ML-r2SCAN+rVV10 shifted to the HSE06 gap gives BeICl (C2/m) an ideal solar conversion efficiency of a 0.5 micron thick PV cell without phonon-assisted absorption of 0.0 %.

ML-r2SCAN shifted to the HSE06 gap predicts that K3TlY2O6 (C2/m) has an ideal solar conversion efficiency of a 0.5 micron thick PV cell without phonon-assisted absorption of 0.7 %.